These calculated values have been blurred a little, so none is exact

With approximate HSE06, we obtain for the H_i-Mg_Hf associate in monoclinic HfO2 a binding energy E_b for Mg_Hf′′ + H_i′ ⇌ (Mg_Hf–H_i)′′′ (isolated defects minus complex) of 0.25 eV.
With approximate HSE06, we obtain for the Ti_Al-C_O associate in α-Al2O3 a binding energy E_b for C_O′ + Ti_Al^× ⇌ (C_O–Ti_Al)′ (isolated defects minus complex) of 2.06 eV.
Calculations on P on Si's site next to P on Si's site in diamond cubic Si (Fd-3m) with approximate HSE06 yield a binding energy E_b for neutral defects (isolated defects minus complex) of 0.16 eV.